## Ge0.28125Si0.71875/Ge heterojunction, (001) orientation, at the in-plane lattice constant of Si0.90625Ge0.09375
ML-HSE06 with spin–orbit coupling results
remark: this method failed a lab check
valence band offset Ev(first layer) − Ev(second layer): -0.8 eV